Q: What does ML-r2SCAN with HSE06 band edges give for a native Ti interstitial (Ti_i) in Lu4Ti3O12 (#2) (remark: further charges may be stable)?
A: The acceptor ionization energy (0/-) is 4.33 eV.

Task: estimate the ML-HSE06 result for CuSc7S6 (R-3).
Answer: predicted bandgap energy 0.00 eV